C2/m Lu2Si2O7(010) on Pnma LaCrO3(100) | ML-r²SCAN+rVV10 (remark: this method failed a lab check) | work of interfacial separation: 1.78 J/m2
MnIr(101) [P4/mmm] on top of Cu2GeTe3(101) [Imm2], fit 3 | ML-r²SCAN+rVV10 (remark: this method failed a lab check) | work of interfacial separation: 2.25 J/m2
CdS(0001)A [P63mc] on top of RbLaSe2(10-11) [R-3m] | ML-r²SCAN+rVV10 (remark: this method failed a lab check) | work of interfacial separation: 0.71 J/m2
CaPdF6(01-12) [R-3] on top of InGaP2(112) [P-4m2] [zincblende (110)] | ML-r²SCAN+rVV10 (remark: this method failed a lab check) | work of interfacial separation: 1.25 J/m2